Estimates from a network trained on simulations for known or invented materials.

At the ML-HSE06 + SOC level, the In0.5Ga0.5As0.5P0.5/In0.6875Al0.3125As0.3125P0.6875 heterojunction, coherently strained to (110)-oriented AlP (remark: this method failed a lab check) shows a barrier height for holes going from In0.5Ga0.5As0.5P0.5 to In0.6875Al0.3125As0.3125P0.6875 of 0.22 eV. According to ML-r2SCAN+rVV10, a CuPd(110)/rutile-structured GeO2(110) stack (remark: this method failed a lab check) has an interface separation energy of 1.31 J m⁻².